ML-HSE06 predicts that Cl5Cs2FU in Cm has an estimated bandgap energy of 3.47 eV.
ML-r2SCAN+rVV10 with HSE06 band edges predicts that an orthorhombic PtSi(011) contact on γ-AgI(110) (remark: this method failed a lab check) has an n-type Schottky barrier height of 1.19 eV.
ML-r2SCAN+rVV10 predicts that ordered Cd0.5Zn0.5Se in R3m (remark: without LO-TO splitting) has a top zone-centre optical mode of 216 cm^-1.
ML-r2SCAN+rVV10 predicts that the C(111) (diamond structure)–Hf(0001) interface (remark: this method failed a lab check) has a work of separation W_sep of 3.10 J m⁻².
ML-r2SCAN+rVV10 with HSE06 band edges gives ZrNCl monolayer/Cd(0001) (remark: this method failed a lab check) an n-type Schottky barrier height of 0.12 eV.
ML-r2SCAN, quasi-harmonic to first order predicts that Hf4ScTe8 in C2/m has an average linear CTE at 300 K (r2SCAN) of 12.5 ×10⁻⁶ K⁻¹.
ML-r2SCAN gives amorphous Ga61Ta39 oxide (remark: a learned potential made the glass) an estimated electronic gap counting tail states of 3.70 eV.
ML-r2SCAN predicts that a (0001) slab of Co3Ni in P6_3/mmc has a vacuum work function of 5.01 eV.
ML-r2SCAN gives Ag and As on each other's sites in Cs3Ag3As2 in R-3m (charge: 0) a ΔE for site exchange of a nearby atom pair of 1.52 eV.
ML-PBE0 predicts that CeO6Sr2Ta in P-3m1 has an estimated bandgap energy of 3.30 eV.
ML-r2SCAN predicts that Ge3Pd2Pt in Pnma has a G-modulus of 56 GPa.
ML-r2SCAN predicts that AcBa4Ir3O12 in C2/m has a ΔEf of -2.16 eV atom⁻¹.
ML-r2SCAN+rVV10 gives Tm4Al3Te in Cmmm (remark: 4f levels left out) an estimated bandgap energy of 0.00 eV.
ML-r2SCAN+U gives Ca2Cu2Ga4O12Pb in C2/c a bulk modulus B of 114 GPa.
ML-HSE06 gives an O_{N} center in MgMoN2 in P6_3/mmc (remark: further charges may be stable) a donor level (+1/0) above Ev of 0.88 eV.
ML-r2SCAN predicts that a neutral Nb vacancy in ZrNbAs in P4/nmm (Nb-rich) has a ΔEf of 1.74 eV.